# Predictions of a model fitted to DFT

- BaCuSe2 [Cmcm, no. 63], Ba vacancy migration, ion charge: 2, path: the easiest: ML-HSE06 on a learned potential's paths Em 0.9 eV
- NdNi2B2 [I4/mmm], B migration by the interstitial mechanism, path: the easiest: ML-r2SCAN on a learned potential's paths Em 1.1 eV